TaTi4Pd6Rh (P-3m1, #164)
functional: ML-r2SCAN
resistivity at 300 K: 80 μΩ cm

YMg2Sn2Se5 (P4)
functional: ML-r2SCAN
resistivity at 300 K: 77 μΩ cm

La3CrCu3Pt6 (I4/mmm, #139)
functional: ML-r2SCAN
resistivity at 300 K: 38.0 μΩ cm

BaZn2GaAl (I-4m2, #119)
functional: ML-r2SCAN
resistivity at 300 K: 18.3 μΩ cm

ordered Hf0.5Ti0.5Sc3N4 (Pm-3m, #221)
functional: ML-r2SCAN
resistivity at 300 K: 16.6 μΩ cm

SmCrB4 (P6/mmm, #191)
functional: ML-PBEsol
resistivity at 300 K: 25.8 μΩ cm

Sc13Al6Bi2Te22 (P3)
functional: ML-r2SCAN
resistivity at 300 K: 97 μΩ cm

ordered Ta0.5Nb0.5TiCN (P3m1, #156)
functional: ML-r2SCAN
resistivity at 300 K: 34.9 μΩ cm

YIn2Zn (P63/mmc)
functional: ML-r2SCAN
resistivity at 300 K: 24.5 μΩ cm

Mg5HfN4 (C2/m)
functional: ML-r2SCAN
resistivity at 300 K: 25.9 μΩ cm

YCo3Ge2IrPd2 (R3m, #160)
functional: ML-r2SCAN
resistivity at 300 K: 47 μΩ cm

Li2CrGa6Pt3 (Pmmn, #59)
functional: ML-PBEsol
resistivity at 300 K: 34.5 μΩ cm

BiCu2Ge (Fm-3m, #225)
functional: ML-PBEsol with spin–orbit coupling
resistivity at 300 K: 16.4 μΩ cm

CuLi3 (Pm-3m, #221)
functional: ML-PBEsol
resistivity at 300 K: 8.6 μΩ cm

UCu2P2 (P-3m1, #164)
functional: ML-r2SCAN
resistivity at 300 K: 46.4 μΩ cm

Hf6Ag5 (C2/m, #12)
functional: ML-r2SCAN
resistivity at 300 K: 43.9 μΩ cm

Mo3Re2Si4 (C2, #5)
functional: ML-r2SCAN
resistivity at 300 K: 101 μΩ cm

PdPt4S8 (Pnnm, #58)
functional: ML-r2SCAN
resistivity at 300 K: 45.2 μΩ cm

LaIr3 (P-6, #174)
functional: ML-PBEsol with spin–orbit coupling
resistivity at 300 K: 133 μΩ cm

AgSnP14 (Pnma)
functional: ML-r2SCAN
resistivity at 300 K: 90 μΩ cm

HfBeBN (P-3m1)
functional: ML-r2SCAN
resistivity at 300 K: 30.0 μΩ cm

La3BiN (Cmcm)
functional: ML-PBEsol
resistivity at 300 K: 106 μΩ cm

MgUC2 (Amm2, #38)
functional: ML-r2SCAN
resistivity at 300 K: 92 μΩ cm

SrGa (Pm-3m, #221)
functional: ML-r2SCAN
resistivity at 300 K: 35.1 μΩ cm

SrPdGa3 (Cmcm, #63)
functional: ML-PBEsol
resistivity at 300 K: 20.8 μΩ cm

Er2Mo2Si2N (C2/m, #12)
functional: ML-r2SCAN
resistivity at 300 K: 48 μΩ cm

CsRb3KHg (P21/m, #11)
functional: ML-r2SCAN
resistivity at 300 K: 30.8 μΩ cm

MgIn4 (P-3m1, #164)
functional: ML-r2SCAN
resistivity at 300 K: 12.1 μΩ cm

Y2Mg3Co2 (Fmmm, #69)
functional: ML-PBEsol
resistivity at 300 K: 39.3 μΩ cm

Nb3Ru5Ge2 (P4/mbm, #127)
functional: ML-r2SCAN
resistivity at 300 K: 119 μΩ cm

MgZr6Pt3O5 (P2/m)
functional: ML-r2SCAN
resistivity at 300 K: 71 μΩ cm

Sc4V2H11 (Pmna)
functional: ML-r2SCAN
resistivity at 300 K: 64 μΩ cm